Values estimated by a neural network for possibly hypothetical materials (not simulated directly):

ML-r2SCAN predicts that KLiCd2As2 [P-3m1] has a hole eff. mass (c direction) of 2.4 m₀.

ML-r2SCAN gives GdScSiAg4Se7 [Pc] a hole eff. mass (c direction) of 1.3 m₀.

ML-r2SCAN predicts that NaZr2(AsO4)3 [R-3c] has a hole eff. mass (c direction) of 7 m₀.

ML-r2SCAN gives In3Co2BTe3S [R-3] a hole eff. mass (c direction) of 1.3 m₀.

ML-r2SCAN predicts that TlNa2VO4 [I-42m] has a hole eff. mass (c direction) of 1.9 m₀.

ML-r2SCAN+rVV10 predicts that Cs3AgS2 [R-3c] has a hole eff. mass (c direction) of 2.5 m₀.

ML-r2SCAN predicts that Y3ScTiS7 [P63] has a hole eff. mass (c direction) of 0.7 m₀.

ML-r2SCAN+rVV10 gives ordered Hg0.5Zn0.5S [Pna21] a hole eff. mass (c direction) of 1.4 m₀.

ML-r2SCAN+rVV10 predicts that BaGa2Te3O3 [Pm] has a hole eff. mass (c direction) of 2.2 m₀.

ML-r2SCAN+U+rVV10 predicts that K6MnBr8 [I4/mmm] has a hole eff. mass (c direction) of 7 m₀.

ML-r2SCAN gives Mg2GeS4 [I-42m] a hole eff. mass (c direction) of 2.0 m₀.

ML-r2SCAN predicts that SiBAsO5 [P31] has a hole eff. mass (c direction) of 2.2 m₀.